Properties predicted by machine learning for real and hypothetical materials (not simulated directly):

Calculations on amorphous Si25Y7.1Mg3.6O64.3 with ML-r²SCAN (remark: a learned potential made the glass) yield a formation energy per atom of -3.09 eV per atom.
With ML-r2SCAN+D3, we obtain for amorphous MgSbTeSe (atomic ratio Mg:Sb:Te:Se = 19:40:16:25) (remark: a learned potential made the glass) a formation energy per atom of -0.42 eV per atom.
Calculations on amorphous GaGeSe (atomic ratio Ga:Ge:Se = 21:52:27) with ML-r2SCAN+D3 (remark: a learned potential made the glass) yield a formation energy per atom of -0.22 eV per atom.
Calculations on amorphous Si–La–O–N (22 at.% Si, 16.6 at.% La, 46.7 at.% O and 14.7 at.% N) with ML-r²SCAN (remark: a learned potential made the glass) yield a formation energy per atom of -2.82 eV per atom.
Calculations on amorphous Si15As9Te76 with ML-r2SCAN+D3 (remark: a learned potential made the glass) yield a formation energy per atom of 0.07 eV per atom.
With ML-r2SCAN+D3, we obtain for a-Si–Sb–Te (71 at.% Si, 12 at.% Sb and 17 at.% Te) (remark: a learned potential made the glass) a formation energy per atom of -0.07 eV per atom.
Calculations on amorphous SiSe (atomic ratio Si:Se = 44:56) with ML-r2SCAN+D3 (remark: a learned potential made the glass) yield a formation energy per atom of -0.31 eV per atom.
With ML-r²SCAN, we obtain for amorphous La46Ta33Y15Ti6 oxide (remark: a learned potential made the glass) a formation energy per atom of -3.35 eV per atom.
Calculations on amorphous Si–Ta–O–N (18.1 at.% Si, 14.8 at.% Ta, 54.3 at.% O and 12.7 at.% N) with ML-r²SCAN (remark: a learned potential made the glass) yield a formation energy per atom of -2.50 eV per atom.
With ML-r²SCAN, we obtain for amorphous Dy57Si43 oxide (remark: a learned potential made the glass) a formation energy per atom of -3.22 eV per atom.
With ML-r²SCAN, we obtain for amorphous Sr–Ge–O–N (23.5 at.% Sr, 19.3 at.% Ge, 47.5 at.% O and 9.7 at.% N) (remark: a learned potential made the glass) a formation energy per atom of -2.39 eV per atom.
Calculations on amorphous Si29.9Y4.1O66 with ML-r²SCAN (remark: a learned potential made the glass) yield a formation energy per atom of -3.01 eV per atom.
Calculations on amorphous Sb28Se55Ga17 with ML-r2SCAN+D3 (remark: a learned potential made the glass) yield a formation energy per atom of -0.36 eV per atom.
With ML-r²SCAN, we obtain for amorphous Ta–Si–La–O–N (20.7 at.% Ta, 8.8 at.% Si, 5.6 at.% La, 39.6 at.% O and 25.3 at.% N) (remark: a learned potential made the glass) a formation energy per atom of -2.26 eV per atom.
With ML-r²SCAN, we obtain for amorphous Si–Ta–O–N (17.3 at.% Si, 16 at.% Ta, 51.4 at.% O and 15.4 at.% N) (remark: a learned potential made the glass) a formation energy per atom of -2.41 eV per atom.
Calculations on amorphous Si24.6Y10.5O64.9 with ML-r²SCAN (remark: a learned potential made the glass) yield a formation energy per atom of -3.17 eV per atom.